Surrogate-model predictions

Formula	Method	Remark	Result
Pd(111)/Na3As(0001)	estimated r²SCAN+rVV10	this method failed a lab check: work of separation	work per unit area to separate the interface into two free surfaces 1.37 J m-2
interface between Cu3Au(111) and C-ended Ti3AlC(001) (antiperovskite type)	estimated r²SCAN+rVV10	this method has passed no lab check, and failed one on pairs that react	reversible work per unit area to separate the interface into two free surfaces 2.81 J m-2
TaO2(101)/NbIr3(110)	estimated r²SCAN+rVV10	-	work per unit area to separate the interface into two free surfaces 3.64 J m-2
NiSi2(110)/SiC(110) [F-43m]	estimated r²SCAN+rVV10	this method failed a lab check: work of separation	work per unit area to separate the interface into two free surfaces 2.54 J m-2